Machine-learning estimates.

## NaKBeH4 in Immm
ML-r²SCAN results
predicted bandgap: 4.84 eV

## chalcopyrite CuBS2 (101) with a tetragonal TaO2 (101) overlayer
ML-r2SCAN+rVV10 results
remark: this method failed a lab check
interface separation energy: 1.33 J m⁻²